Rough figures, taken from calculations and perturbed at random

approximate r2SCAN run on hafnon, HfSiO4, +1 state of Co interstitial, unpaired electrons: 2 (remark: By the program's test, r2SCAN's top is a crossing of two electronic states, and not a smooth saddle) finished: migration barrier (along [0 0 1]) = 0.77 eV
approximate HSE06 run on LaAlO3, interstitial W atoms with charge +2, rhombohedral, unpaired electrons: 2 (remark: If the spin changes on the way, to 0 unpaired electrons, the barrier in r2SCAN could be as low as 1.05 eV, or lower if opposite spins part; If the spin changes on the way, to 0 unpaired electrons, the barrier in HSE06 could be as low as 1.02 eV, or lower if opposite spins part) finished: energy barrier for diffusion (excluding formation) (along [1 2 -1]) = 1.85 eV
approximate r2SCAN run on diamond, Al(C) diffusing via V(C) in the -2 charge state, unpaired electrons: 1 (remark: The r2SCAN search in the smaller supercell gave a path whose top lies 0.2 eV above this path's highest saddle in that same cell) finished: rate-limiting migration barrier (in all three dimensions) = 7.42 eV
approximate r2SCAN run on litharge-type SnO, 0 state of diffusing Ar interstitials (remark: The lowest form's or the saddle's largest moves, in the smaller cell and then in HSE06, add up to over 0.8 Å, so HSE06's value is less sure) finished: diffusion barrier (within the (0 0 1) plane) = 0.28 eV
approximate r2SCAN run on germanium, Fe in interstitial configuration with charge 0, unpaired electrons: 2 (remark: The search reached its limit of time before it had tried every likely hop, so a lower path is likelier than usual; By the program's test, r2SCAN's top is a crossing of two electronic states, and not a smooth saddle) finished: long-range migration barrier (in all three dimensions) = 0.04 eV
approximate HSE06 run on wurtzite ZnO, Ru(i), q = +3, unpaired electrons: 1 (remark: The search reached its limit of time before it had tried every likely hop, so a lower path is likelier than usual) finished: migration barrier (in all three dimensions) = 1.75 eV
approximate r2SCAN run on wurtzite GaN, interstitially diffusing Li with charge +1 finished: migration barrier (along [0 0 1]) = 1.5 eV
approximate r2SCAN run on β-Si3N4, mobile interstitial P with charge -1 finished: migration barrier (along [0 0 1]) = 0.22 eV
approximate HSE06 run on GaAs, Sb in interstitial configuration carrying total charge +1, zinc-blende finished: activation energy for migration (in all three dimensions) = 1.18 eV
approximate HSE06 run on InP, Si_In bound to a nearest-neighbour In vacancy carrying total charge -2, zinc-blende finished: migration barrier (in all three dimensions) = 2.66 eV
approximate r2SCAN run on AlN in P63mc, Ca_Al–V_Al complex with charge -4, wurtzite (remark: The guest and the vacancy have formal charges of one sign, so they may repel, and be kept together only by the definition) finished: activation energy for migration (within the (0 0 1) plane) = 2.78 eV
approximate r2SCAN run on Al2O3 in R-3c, H migration by the interstitial mechanism, corundum, charge -1 finished: energy barrier for diffusion (excluding formation) (in all three dimensions) = 1.55 eV